GaSb (space group P63mc), Mn on Ga's site
functional: an ML model of the study of a defect (r2SCAN+rVV10, against HSE06's band edges)
remark: further charges may be stable
formation energy of the defect with the Fermi level at mid-gap, under growth conditions that favour it: 0.33 eV

cubic AgSc5Te8 (space group F-43m, cubic), missing tellurium atom, under the most favorable growth conditions for the defect
functional: ML-r2SCAN+rVV10 with HSE06 band edges
remark: further charges may be stable
formation energy (E_F = E_g/2): 2.37 eV